YMgAg₄ in C2/m, monoclinic, Y and Ag on each other's sites, charge: 0 by ML-DFT-r2SCAN -> formation energy of a pair of neighbouring anti-site defects 1.63 eV
Cu₃Ga in Pmmn, orthorhombic, Cu and Ga on each other's sites, charge: 0 by ML-DFT-r2SCAN -> formation energy of a pair of neighbouring anti-site defects 0.41 eV
La₄SiAs₂Te in P2/m, monoclinic, As and Si on each other's sites, charge: 0 by ML-r²SCAN+rVV10 -> formation energy of a pair of neighbouring anti-site defects -0.11 eV
GdCd₃ in P6₃/mmc, hexagonal, Cd and Gd on each other's sites, charge: 0 by ML-DFT-r2SCAN -> formation energy of a pair of neighbouring anti-site defects 1.34 eV
SbRuAl in P-62m, hexagonal, Ru and Sb on each other's sites, charge: 0 by ML-DFT-r2SCAN -> formation energy of a pair of neighbouring anti-site defects 2.86 eV
Y₁₅In₅Si₃Bi₂Te₁₃ in I4/mcm, tetragonal, In and Bi on each other's sites, charge: 0 by ML-r²SCAN+rVV10 -> formation energy of a pair of neighbouring anti-site defects 0.89 eV
RbMn₆Ge₂ in P4/mmm, tetragonal, Mn and Rb on each other's sites, charge: 0 by ML-DFT-r2SCAN -> formation energy of a pair of neighbouring anti-site defects 3.27 eV
Mn₃Cu₃As₃S₄O₈ in Imma, orthorhombic, Mn and Cu on each other's sites, charge: 0 by ML-DFT-r2SCAN -> formation energy of a pair of neighbouring anti-site defects 0.57 eV
C₁₁H₁₃BrO in P2₁, monoclinic, H and Br on each other's sites, charge: 0 by ML-DFT-r2SCAN -> formation energy of a pair of neighbouring anti-site defects 1.50 eV
Ag₂MgSiTe₄ in Pmn2₁, orthorhombic, Ag and Mg on each other's sites, charge: 0 by ML-DFT-r2SCAN -> formation energy of a pair of neighbouring anti-site defects 0.13 eV
LaGaSb₂ in R3m, rhombohedral, Ga and La on each other's sites, charge: 0 by ML-r²SCAN+rVV10 -> formation energy of a pair of neighbouring anti-site defects 2.33 eV
Sr₇Ta₆O₂₁ in R-3, rhombohedral, Ta and Sr on each other's sites, charge: 0 by ML-DFT-r2SCAN -> formation energy of a pair of neighbouring anti-site defects 4.31 eV